Machine-learning estimates for known or invented materials:

formula  symmetry  case  functional  result
BaYPdO3 (barium yttrium palladium oxide)  Cmcm, No. 63  -  ML-r²SCAN+rVV10  reflectance (633 nm) 13 %
monoclinic BiVO4 (010) on rhombohedral Al2O3 (01-12)  -  -  ML-r²SCAN+rVV10  interface dipole 0.3 eV
TiSeP  F-43m, No. 216  -  ML-r2SCAN  bulk over shear modulus 2.5
Gd2Ga3Pd2Pt3 intermetallic  P-6m2, No. 187  -  ML-r2SCAN  highest phonon frequency 225 cm-1
BaCaSi2C  P-31c, No. 163  -  ML-r2SCAN  vibrational free energy (600 K) -112 meV/atom
Ba3LuCu5Ge2Te2S9  P-1, No. 2  -  ML-r²SCAN shifted to the HSE06 gap  direct absorption at 589 nm 0 per μm
Sr6SiP2Mg3  C2/m  (001) surface  ML-r²SCAN+rVV10  tensile surface stress averaged over directions 0.2 N/m
Hf6AuGa2 intermetallic  P-62m, No. 189  -  ML-r2SCAN  states at the Fermi level 0.7 per eV per atom